Estimated by a model fitted to DFT

Within ML-estimated DFT-HSE06, the Co_i-Lu_Hf complex in monoclinic HfO2 (space group #14) (remark: shallow levels aren't counted) is found to have a (1+/0) charge transition level above the VBM of 3.04 eV.

Vacancy-mediated chlorine diffusion on the silicon sublattice in SiC (space group #186) (4H, singly positive) was studied in ML-predicted DFT-r2SCAN, where its migration barrier equals 5.47 eV.